Estimated by a model fitted to DFT

compound & space group & system & method & migration barrier [eV] \\
\hline
monoclinic zirconium dioxide & P2₁/c & Iᵢ diffusion, -1 charge state & estimated r2SCAN & 1.77 \\